Estimates for ideal, clean interfaces

estimated r2SCAN+rVV10 gives the LuPd(110)/MoB(001) interface a work per unit area to separate the interface into two free surfaces of 3.24 J/m2.

estimated r2SCAN+rVV10 predicts that the SiTe2(01-11)/SrNb4O6(001) interface has a work per unit area to separate the interface into two free surfaces of 1.05 J/m2.

estimated r2SCAN+rVV10 predicts that the Ti3AlN(110)/ZrMo2O8(001) interface (remark: this method failed a lab check: work of separation) has a work per unit area to separate the interface into two free surfaces of 4.24 J/m2.

estimated r2SCAN+rVV10 predicts that the Ag(100)/BaTiF6(01-12) interface (remark: this method failed a lab check: work of separation) has a work per unit area to separate the interface into two free surfaces of 0.42 J/m2.